Estimates for ideal, clean interfaces

P6222 TaGe2(10-11) on I4/mmm TiAl3(112) by ML-r2SCAN+rVV10 => work of separation per unit area 2.66 J/m2
P63/mmc Tb(10-11) on P-62m Pd2Si(10-10) by ML-r2SCAN+rVV10 => work of separation per unit area 3.73 J/m2
Pnma Cr3C2(001) on R-3m YOF(0001) by ML-r2SCAN+rVV10 (remark: this method failed a lab check: work of separation) => work of separation per unit area 0.68 J/m2
I4/m Nb4N5(001) on Fm-3m Ir(111) by ML-r2SCAN+rVV10 => work of separation per unit area 3.06 J/m2
Pnma LaCrO3(100) on Fd-3m MgAl2O4(110) by ML-r2SCAN+rVV10 => work of separation per unit area 2.94 J/m2
cubic Nb3Au(100) grown on rhombohedral zinc metatitanate (10-14) by ML-r2SCAN+rVV10 (remark: this method failed a lab check: work of separation) => work of separation per unit area 2.32 J/m2
cubic MgAu(110) grown on tetragonal Ti5Si4(101) by ML-r2SCAN+rVV10 => work of separation per unit area 2.29 J/m2
tetragonal pentavanadium trisilicide (110) grown on tetragonal gold(I) iodide (001) by ML-r2SCAN+rVV10 (remark: this method failed a lab check: work of separation) => work of separation per unit area 1.66 J/m2
Fm-3m TaC(100) on P63/mmc Zr(10-10) by ML-r2SCAN+rVV10 => work of separation per unit area 3.66 J/m2
rhombohedral cesium oxide (0001) grown on orthorhombic K2PtS2(011) by ML-r2SCAN+rVV10 => work of separation per unit area 0.23 J/m2
zinc(0001)/zinc gallate (001) interface by ML-r2SCAN+rVV10 (remark: this method failed a lab check: a work of adhesion's change between two substrates) => interface separation energy 1.07 J/m2
trigonal nickel ditelluride (0001) grown on tetragonal Hf5Te4(110) by ML-r2SCAN+rVV10 => work of separation per unit area 0.86 J/m2
hexagonal yttrium disilicide (10-11) grown on orthorhombic chromium monoboride (010) by ML-r2SCAN+rVV10 => work of separation per unit area 3.57 J/m2
hexagonal cobalt(10-10) grown on orthorhombic SrGd2O4(100) by ML-r2SCAN+rVV10 (remark: this method failed a lab check: work of separation) => work of separation per unit area 1.18 J/m2
scandium(0001)/C54-structured titanium disilicide (010) interface by ML-r2SCAN+rVV10 (remark: this method has passed no lab check, and failed one on pairs that react) => interface separation energy 3.36 J/m2
tetragonal TiAlN2(001) [rock salt (100)] grown on cubic zinc telluride (110) by ML-r2SCAN+rVV10 (remark: this method failed a lab check: work of separation) => work of separation per unit area 0.88 J/m2
Pnma Pd3B(001) on F-43m GaSb(110) by ML-r2SCAN+rVV10 (remark: this method failed a lab check: work of separation) => work of separation per unit area 1.89 J/m2
rhombohedral titanium(III) oxide (11-20) grown on tetragonal CoPt(001) by ML-r2SCAN+rVV10 => work of separation per unit area 2.94 J/m2
orthorhombic cadmium diphosphide (100) grown on hexagonal boron nitride (0001) by ML-r2SCAN+rVV10 => work of separation per unit area 0.29 J/m2
tetragonal Nb3Si(100) grown on tetragonal calcium molybdate (001) by ML-r2SCAN+rVV10 (remark: this method failed a lab check: work of separation) => work of separation per unit area 1.78 J/m2
cubic Cu3Au(100) grown on tetragonal titanium trialuminide (101) by ML-r2SCAN+rVV10 => work of separation per unit area 3.47 J/m2
orthorhombic zirconia(100) grown on rhombohedral indium fluoride (10-14) by ML-r2SCAN+rVV10 => work of separation per unit area 1.91 J/m2
I-4 Ni3P(100) on I4/mcm KN3(001) by ML-r2SCAN+rVV10 (remark: this method failed a lab check: work of separation) => work of separation per unit area 0.8 J/m2
P6422 TaSi2(0001) on F-43m CdS(110) by ML-r2SCAN+rVV10 (remark: this method failed a lab check: work of separation) => work of separation per unit area 1.36 J/m2
cubic NdCd(111) grown on cubic niobium carbide (100) by ML-r2SCAN+rVV10 => work of separation per unit area 1.91 J/m2
orthorhombic lead bromide (001) grown on cubic sodium sulfide (111) by ML-r2SCAN+rVV10 => work of separation per unit area 0.47 J/m2
cubic aluminum(111) grown on orthorhombic zinc germanium nitride (100) by ML-r2SCAN+rVV10 (remark: this method failed a lab check: work of separation) => work of separation per unit area 2.01 J/m2
F-43m ZnSe(100) on Pm-3m PbTiO3(110) by ML-r2SCAN+rVV10 => work of separation per unit area 1.09 J/m2
cubic lithium iodide (110) grown on cubic zinc gallate (100) by ML-r2SCAN+rVV10 => work of separation per unit area 1.08 J/m2
orthorhombic platinum silicide (011) grown on hexagonal PtSn(10-10) by ML-r2SCAN+rVV10 => work of separation per unit area 2.36 J/m2
tetragonal copper aluminum diselenide (110) grown on orthorhombic indium(I) iodide (111) by ML-r2SCAN+rVV10 => work of separation per unit area 0.49 J/m2
orthorhombic cobalt monoboride (110) grown on trigonal dititanium oxide (10-10) by ML-r2SCAN+rVV10 => work of separation per unit area 5.49 J/m2